README: all listed values are machine-learned estimates of what the stated method would give and should not be cited as calculations or measurements. Some random noise has been added.

For reference, the estimated r2SCAN impurity-modified work of separation for the Cu(001)-on-HfO2(110) (polar orthorhombic hafnia type) interface carrying S at an areal density of 6.8 nm^-2 (remark: not checked against measurements) is 0.4 J m-2.
Within estimated r²SCAN+rVV10, the relaxed separation energy per unit area for Co2Si-type Ni2Si(100) coated with Cr(110), with 11.6 atoms of Cl per square nanometre at the boundary (remark: this method has passed no lab check, and failed one on pairs that react) comes to about 0.9 J m-2.
For reference, the estimated r²SCAN+rVV10 work of separation after relaxation for the interface between TiN(001) and sinoite-type Si2N2O(110) containing C at 7.9 atoms per nm² (remark: this method failed its lab check) is 1.3 J m-2.
The relaxed work of separation that estimated r2SCAN assigns to the Cu(111)/rutile-type RuO2(100) junction incorporating 7.2 atoms of Cr per square nanometre (remark: not checked against measurements) is 1.4 J m-2.
The estimated r2SCAN data give the interfacial work of separation for the Bi(0001)/ZrO2(101) (tetragonal zirconia type) interface after the addition of B at an areal density of 9.5 nm^-2 (remark: not checked against measurements) as 0.50 J m-2.
Q: What is the estimated r2SCAN work of separation (relaxed, with the impurity staying on whichever surface gives the lower energy) for Sr(001) bonded to rock salt-type ZrN(110) with 8.3 Si atoms per square nanometre in between (remark: not checked against measurements)? A: 1.97 J m-2.
The impurity-modified work of separation obtained with estimated r2SCAN for TiN(001) on TiO2-terminated cubic perovskite-type SrTiO3(001) with F at 0.38 monolayer coverage where the two meet (remark: not checked against measurements) is 1.2 J m-2.
Within estimated r²SCAN+rVV10, the work of separation (relaxed, with the impurity staying on whichever surface gives the lower energy) for Ir(111) deposited over 11.4 atoms/nm² of B on Ru-terminated caesium chloride-type RuSi(111) (remark: this method has passed no lab check, and failed one on pairs that react) comes to 4.74 J m-2.
For the film-substrate work of separation (including relaxation, with the impurity remaining on the surface where it is more stable) for Ru(0001) deposited over C at a coverage of 0.80 ML on Zr-terminated orthorhombic perovskite-type CaZrO3(010) (remark: this method failed a lab check: a work of adhesion's change between two substrates), the estimated r²SCAN+rVV10 value is about 2.0 J m-2.
In the estimated r2SCAN description of orthorhombic perovskite-type LaScO3(100) covered first with 7.7 F atoms per square nanometre and then with Al(001) (remark: not checked against measurements), the impurity-modified work of separation is about 1.7 J m-2.
The estimated r2SCAN relaxed film-substrate work of separation for the Sr(001)/Ti-terminated Mn5Si3-type Ti5Si3(0001) junction incorporating 5.6e14 Si atoms per square centimetre (remark: not checked against measurements) is 1.9 J m-2.
For the relaxed separation work of rock salt-type ZrC(110) covered first with 0.33 ML of Cr and then with W(110) (remark: this method has passed no lab check, and failed one on pairs that react), estimated r²SCAN+rVV10 yields about 4.64 J m-2.
Property: impurity-modified work of separation; system: Pb(111) in contact with Nb-terminated aluminium diboride-type NbB2(0001) across an interface containing 1.2e15 atoms/cm² of O (remark: this method has passed no lab check, and failed one on pairs that react); estimated r²SCAN+rVV10 value: 0.67 J m-2.
With exchange and correlation described by estimated r2SCAN, the work of separation (relaxed separated slabs minus the joined interface, per unit area, with the impurity on its preferred side) for the Tl(0001)-on-rhombohedral MoB2-type MoB2(01-12) interface carrying F at 1.50 monolayer coverage (remark: not checked against measurements) is about 0.68 J m-2.
